Values estimated by a neural network for possibly hypothetical materials (not simulated directly).

Calculations on La$_3$Ir$_7$Ge$_2$ (space group R-3m) with ML-r2SCAN meta-GGA yield a lowest plasmon energy of 13.8 eV. With ML-r2SCAN meta-GGA, we obtain for Nd$_2$Ti$_4$Si$_8$Ni$_5$Pd$_2$ (space group P4mm) a lowest plasmon energy of 17.3 eV. Calculations on Sr$_4$La$_2$Ga$_7$Cu$_3$P$_{14}$ (space group P-4m2) with ML-r2SCAN meta-GGA yield a lowest plasmon energy of 15.3 eV. Calculations on La$_2$Mg$_3$Ga (space group Fmmm) with ML-r2SCAN meta-GGA yield a lowest plasmon energy of 11.4 eV. With ML-r2SCAN meta-GGA, we obtain for La$_3$Rh$_6$Zn$_5$ (space group Immm) a lowest plasmon energy of 11.9 eV. Calculations on Sc$_4$AlGeN$_2$ (space group P-6m2) with ML-r2SCAN meta-GGA yield a lowest plasmon energy of 13.9 eV. With ML-r2SCAN meta-GGA, we obtain for Ir$_2$ZnAl$_2$ (space group C2/c) a lowest plasmon energy of 19.5 eV. Calculations on Ba$_2$RhAuGa (space group P4/nmm) with ML-r2SCAN meta-GGA yield a lowest plasmon energy of 8.9 eV. With ML-r2SCAN meta-GGA, we obtain for CaYNi2As2 (space group P-3m1) a lowest plasmon energy of 15.6 eV. Calculations on Sc$_6$Cr$_{15}$Au$_5$N$_4$ (space group Cmm2) with ML-r2SCAN meta-GGA yield a lowest plasmon energy of 12.7 eV. With ML-r2SCAN meta-GGA, we obtain for Sc$_3$P$_2$ (space group Pnma) a lowest plasmon energy of 17.2 eV. With ML-r2SCAN meta-GGA, we obtain for Al$_5$Ge$_3$Si (space group P6$_3$/mcm) a lowest plasmon energy of 17.0 eV. With ML-r2SCAN meta-GGA, we obtain for Ta$_2$Ru$_3$Pt$_3$ (space group Pmmm) a lowest plasmon energy of 13.1 eV. Calculations on NiPt$_3$ (space group Pnma) with ML-r2SCAN meta-GGA yield a lowest plasmon energy of 23.7 eV. Calculations on Ir$_6$In$_5$Ga (space group Immm) with ML-r2SCAN meta-GGA yield a lowest plasmon energy of 16.3 eV. Calculations on Sc$_2$Rh$_5$Ga (space group Pbam) with ML-r2SCAN meta-GGA yield a lowest plasmon energy of 11.8 eV. With ML-r2SCAN meta-GGA, we obtain for Li$_3$Cd (space group I4/mmm) a lowest plasmon energy of 7.8 eV. Calculations on MgCeIr$_4$Al$_4$ (space group P4/mmm) with ML-r2SCAN meta-GGA yield a lowest plasmon energy of 17.4 eV. With ML-r2SCAN meta-GGA, we obtain for FeNi3Ca4 (space group P4/mmm) a lowest plasmon energy of 9.9 eV. With ML-r2SCAN meta-GGA, we obtain for Ni8AuSi2 (space group Immm) a lowest plasmon energy of 17.4 eV. Calculations on Mg4Ag3Nb (space group P4/mmm) with ML-r2SCAN meta-GGA yield a lowest plasmon energy of 10.5 eV. Calculations on Y$_2$SbRh$_2$ (space group C2/c) with ML-r2SCAN meta-GGA yield a lowest plasmon energy of 14.1 eV. With ML-r2SCAN meta-GGA, we obtain for Re$_2$NbZr (space group P4$_2$/mmc) a lowest plasmon energy of 16.3 eV. With ML-r2SCAN meta-GGA, we obtain for V$_2$Ni$_5$Pd (space group Amm2) a lowest plasmon energy of 10.6 eV.